Machine-learning estimates, not calculations

{"formula": "zinc-blende SiGe", "case": "B-Fe pair (B_Si–Feᵢ), an ordered alloy", "xc": "ML-DFT-HSE06", "E_bind for (B_Si-Feᵢ)⁻¹ from B_Si⁻¹ + Feᵢ⁰ (positive means attraction) [eV]": 0.09}
{"formula": "SiC", "sg": "P6₃mc", "case": "As–vacancy pair moving on the C sublattice, 4H, 2+ charge state", "xc": "ML-estimated DFT-r2SCAN", "migration barrier [eV]": 5.61}
{"formula": "aluminum arsenide (AlAs)", "case": "C-Mn pair (C_As–Mn_Al)", "xc": "surrogate DFT-HSE06", "E_bind for Fermi energy at the conduction band edge (positive means attraction) [eV]": -0.41}
{"formula": "A-La₂O₃", "case": "C-Ti pair (C_O–Ti_La)", "xc": "ML-DFT-HSE06", "E_bind for Fermi energy at the conduction band edge (positive means attraction) [eV]": 0.28}
{"formula": "gallium oxide (Ga₂O₃)", "sg": "C2/m", "case": "As–vacancy pair moving on the O sublattice, β-phase, 1- charge state", "xc": "estimated DFT-r2SCAN", "migration barrier [eV]": 3.74}
{"formula": "SiO₂", "sg": "P3₂21", "case": "migration of the Br interstitial, α-quartz, 1+ charge state", "xc": "ML-DFT-r2SCAN", "migration barrier [eV]": 0.4}
{"formula": "rutile SnO2", "sg": "P42/mnm", "case": "F on O's site next to Mg on Sn's site", "xc": "surrogate DFT-HSE06", "remark": "shallow levels aren't counted", "E(+1/0) - E_VBM [eV]": 0.63}
{"formula": "rhombohedral perovskite LaAlO₃", "case": "Be-In pair (Be_La–In_Al)", "xc": "ML-predicted DFT-HSE06", "E_bind for Fermi energy at the conduction band edge (positive means attraction) [eV]": 0.42}
{"formula": "SnO", "sg": "P4/nmm", "case": "C migration by the interstitial mechanism, tetragonal, charge +4", "xc": "ML-DFT-r2SCAN", "migration barrier [eV]": 1.23}
{"formula": "gallium nitride (GaN)", "case": "As-Nb pair (As_Ga–Nb_Ga)", "xc": "ML-DFT-HSE06", "E_bind for (As_Ga-Nb_Ga)⁺⁴ from As_Ga⁺² + Nb_Ga⁺² (positive means attraction) [eV]": -1.67}
{"formula": "Si", "case": "Pd-N pair (Pd_Si–Nᵢ)", "xc": "ML-DFT-HSE06", "E_bind for (Pd_Si-Nᵢ)⁺¹ from Pd_Si⁰ + Nᵢ⁺¹ (positive means attraction) [eV]": 1.28}
{"formula": "zinc oxide (ZnO)", "case": "La-Si pair (La_Zn–Si_Zn)", "xc": "ML-estimated DFT-HSE06", "E_bind for (La_Zn-Si_Zn)⁺³ from La_Zn⁺¹ + Si_Zn⁺² (positive means attraction) [eV]": -0.81}
{"formula": "α-Al2O3", "sg": "R-3c", "case": "Ag on Al's site next to interstitial Fe", "xc": "ML-DFT-HSE06", "E_bind for (Ag_Al-Feᵢ)⁰ from Ag_Al⁻² + Feᵢ⁺² (positive means attraction) [eV]": 2.43}
{"formula": "beta-Si₃N₄", "sg": "P6₃/m", "case": "Ge-Sr pair (Ge_Si–Sr_Si)", "xc": "surrogate DFT-HSE06", "E_bind for (Ge_Si-Sr_Si)⁺¹ from Ge_Si⁰ + Sr_Si⁺¹ (positive means attraction) [eV]": 0.2}
{"formula": "indium phosphide (InP)", "case": "H-Ni pair (Hᵢ–Niᵢ)", "xc": "ML-DFT-HSE06", "remark": "shallow levels aren't counted", "E(+1/-1) - E_VBM [eV]": 1.23}
{"formula": "cubic In₂O₃", "case": "Al-Li pair (Al_In–Li_In)", "xc": "ML-estimated DFT-HSE06", "remark": "shallow levels aren't counted", "E(+1/0) - E_VBM [eV]": 0.73}